Compound, Method, Remark, Result
P63mc InN(10-10) on Fm-3m LaP(100), ML-r²SCAN+rVV10 with HSE06 band edges, -, conduction-band edge of InN above that of LaP -0.52 eV
GaPO4 (0001)/PtF4 (100) junction, ML-r²SCAN+rVV10 with HSE06 band edges, -, conduction-band edge of GaPO4 above that of PtF4 3.27 eV
Mg2NF (101)/Ba2OTe (001) junction, ML-r²SCAN+rVV10 with HSE06 band edges, -, conduction-band edge of Mg2NF above that of Ba2OTe 1.29 eV
ZnGa2O4 (110)/KAuO2 (011) junction, ML-r²SCAN+rVV10 with HSE06 band edges, -, conduction-band edge of ZnGa2O4 above that of KAuO2 0.68 eV
Fd-3m La2Hf2O7(110) on P42/mnm MgSb2O6(100), ML-r²SCAN+rVV10 with HSE06 band edges, -, conduction-band edge of La2Hf2O7 above that of MgSb2O6 3.89 eV
YAlO3 (100)/CaCN2 (11-20) junction, ML-r²SCAN+rVV10 with HSE06 band edges, -, conduction-band edge of YAlO3 above that of CaCN2 0.92 eV
Ca3PN (110)/MgSiAs2 (101) junction, ML-r²SCAN+rVV10 with HSE06 band edges, -, conduction-band edge of Ca3PN above that of MgSiAs2 0.62 eV
AgAlTe2 (103)/Te (10-10) junction, ML-r²SCAN+rVV10 with HSE06 band edges, -, conduction-band edge of AgAlTe2 above that of Te 1.11 eV
CuAlSe2 (101)/Sb2TeSe2 (0001) junction, ML-r²SCAN+rVV10 with HSE06 band edges, -, conduction-band edge of CuAlSe2 above that of Sb2TeSe2 1.44 eV
"HfSe3 (001)/RbErS2 (10-11) junction, fit 3", ML-r²SCAN+rVV10 with HSE06 band edges, 4f levels left out, conduction-band edge of HfSe3 above that of RbErS2 -2.39 eV
"Cu2O (110)/ZnO (0001)B junction, fit 3", ML-r²SCAN+rVV10 with HSE06 band edges, -, conduction-band edge of Cu2O above that of ZnO 0.90 eV
CaMoO4 (101)/Ba2OTe (001) junction, ML-r²SCAN+rVV10 with HSE06 band edges, -, conduction-band edge of CaMoO4 above that of Ba2OTe -0.61 eV
ZnSiN2 (010)/Ca2GeO4 (010) junction, ML-r²SCAN+rVV10 with HSE06 band edges, -, conduction-band edge of ZnSiN2 above that of Ca2GeO4 0.95 eV
cubic GeTe (100)/BAs (110) junction, ML-r²SCAN+rVV10 with HSE06 band edges, -, conduction-band edge of GeTe above that of BAs -1.02 eV
P41212 SiO2(101) on I41/a BaMoO4(101), ML-r²SCAN+rVV10 with HSE06 band edges, -, conduction-band edge of SiO2 above that of BaMoO4 1.21 eV
Cu2HgSiTe4 (001)/SrMg2As2 (10-11) junction, ML-r²SCAN+rVV10 with HSE06 band edges, -, conduction-band edge of Cu2HgSiTe4 above that of SrMg2As2 -1.22 eV